Compound & Symmetry & Case & Method & Remark & Result \\
\hline
BaYF5 & P4/mmm, No. 123 & (103) facet & ML-DFT (r2SCAN) & - & valence band maximum below the vacuum level 8.28 eV \\
Sr2ZnZrSe5 & Cmc21 & - & ML-DFT (r2SCAN) & - & hole effective mass 0.88 m_0 \\
β-In0.5Ga1.5O3/β-Al0.75Ga1.25O3 on β-Ga2O3(010) & - & - & an ML model of a dielectric-dependent hybrid+SOC & this method failed a lab check & VBM of the first layer relative to the second layer 0.01 eV \\
Ag5SbS4 & Immm, No. 71 & at 300 K & ML-DFT (r2SCAN) & - & lattice thermal conductivity κl in the absence of isotopic disorder 0.54 W/(m K) \\
Cs2CaCdF6 & Fm-3m, No. 225 & - & ML-DFT (r2SCAN) & - & hole effective mass 3.18 m_0 \\
Ge4AsP7Se24 & P21, No. 4 & at 300 K & ML-r2SCAN+rVV10 & - & lattice thermal conductivity κl in the absence of isotopic disorder 0.67 W/(m K) \\
Rb6Ni3Ge2Ir2Se11 & C2/c, No. 15 & - & ML-r2SCAN+rVV10 & without LO-TO splitting & ω_max(Γ) 316 cm-1 \\
amorphous 58.7Al2O3–41.3ZrO2 (mol%) & - & - & ML-r2SCAN+rVV10 & a learned potential made the glass & per-atom formation energy -3.35 eV atom⁻¹ \\
LaAl0.75Sc0.25O3/CaZrO3 on SrTiO3(001) & - & - & an ML model of a dielectric-dependent hybrid+SOC & this method failed a lab check & CBM of the second layer relative to the first layer -0.27 eV \\
Sr2AuGa & P21/m, No. 11 & - & ML-DFT (r2SCAN) & - & Drude plasma frequency 2.84 eV \\
Pt(111) on top of Si2N2O(110) & - & - & ML-r2SCAN+rVV10 & this method failed a lab check & work of separation 1.95 J/m^2 \\
Sr3B2N4 & Pm-3m & (100) surface, from the bulk band edges & ML-hybrid DFT (HSE06) & - & valence band maximum below the vacuum level 2.74 eV \\
Cs2Se2S & Pmn21, No. 31 & - & ML-hybrid DFT (HSE06) & - & estimated band gap 2.04 eV \\
Y2PdB3C3Bi & P3, No. 143 & (10-12) facet & ML-DFT (r2SCAN) & - & surface energy 1.46 J/m^2 \\
amorphous Ta85Zr15 oxide & - & - & ML-r2SCAN+rVV10 & a learned potential made the glass & gravimetric density 7.30 g/cm³ \\
ZrIr8 & P-6m2, No. 187 & - & ML-DFT (r2SCAN) & - & compression modulus 335 GPa \\
RbCr3Se5 & C2/m, No. 12 & - & ML-DFT (r2SCAN) & - & hole effective mass 1.55 m_0 \\
a-La0.8Tm0.2O1.5 on a Ga2AsP substrate & - & - & ML-r2SCAN with hybrid band edges & a learned potential made the glass; this method failed a lab check; 4f levels left out & conduction band offset (insulator relative to the semiconductor) 1.50 eV \\
junction between β-Ga0.75Al1.25O3 and β-Ga1.5Al0.5O3 on a (−201) β-Al1.25In0.25Ga0.5O3 substrate & - & - & an ML model of a dielectric-dependent hybrid+SOC & this method failed a lab check & CBM of the second layer relative to the first layer -0.71 eV \\
Ru(11-20)/monolayer SnSe2 & - & - & ML-r2SCAN+rVV10 & - & unrelaxed work of separation W_sep 6.39 J/m^2 \\
Cd3Rh on amorphous ZrO2 with 7 O/nm² between them & - & - & ML-DFT (r2SCAN) & a learned potential made the glass & unrelaxed work of separation 2.95 J/m^2 \\
AlV3Ga2O12 & Pbcm, No. 57 & (010) facet, from the bulk band edges & ML-DFT (r2SCAN) & - & valence band maximum below the vacuum level 9.07 eV \\
Rh(001) on top of MgF2(100) & - & - & ML-r2SCAN+rVV10 with HSE06 band edges & - & electron injection barrier 3.22 eV \\
crystalline NiW/a-ZrO2 stack & - & - & ML-DFT (r2SCAN) & a learned potential made the glass & unrelaxed work of separation 3.09 J/m^2 \\
Ra2SiSb4 & I-42d, No. 122 & at 300 K & ML-r2SCAN+rVV10 & - & lattice thermal conductivity κl in the absence of isotopic disorder 0.64 W/(m K) \\
LaPt2In & Pnma, No. 62 & - & ML-DFT (r2SCAN) & - & rigidity modulus 27.1 GPa \\
ZrRh/a-ZrO2 stack, with 2 interfacial O atoms per nm² & - & - & ML-DFT (r2SCAN) & a learned potential made the glass; this method failed a lab check & effective work function (EWF) 3.74 eV \\
Os2PoTe3 & R-3, No. 148 & (02-21) facet & ML-r2SCAN+rVV10 & - & surface energy 1.14 J/m^2 \\
a-Ti0.67Si0.33O0.858N0.761 & - & - & ML-r2SCAN+rVV10 & a learned potential made the glass & Young's modulus (Y) 150 GPa \\
junction between β-Ga1.75Al0.25O3 and β-Al0.5Y0.25Ga1.25O3 on a (−201) β-Ga2O3 substrate & - & - & an ML model of a dielectric-dependent hybrid+SOC & this method failed a lab check & VBM of the first layer relative to the second layer -0.03 eV \\
film of Sc2Pt on α-Ga2O3(0001) & - & - & ML-DFT (r2SCAN) & - & interface energy -5.08 J/m^2 \\
Na3LiHf2P4O16 & P-3, No. 147 & - & ML-DFT (r2SCAN) & - & high-frequency dielectric constant 2.66 \\